Within ML-r2SCAN on a learned potential's paths, V_Pt migration in Pt20Be3B6 (space group Fm-3m) (path: the easiest) is found to have a migration barrier of 1.35 eV.